Values estimated by a neural network for possibly hypothetical materials

CuLi₂Tl (No. 216) was studied in ML-r²SCAN, where its average interband dielectric loss factor ε″ over the 800–2500 nm band equals 19.